Surrogate-model predictions (not first-principles results):

[ML-r2SCAN+rVV10 with HSE06 band edges] monolayer h-BN on Ru(10-10) (remark: this method failed a lab check): barrier height ΦBn = 2.4 eV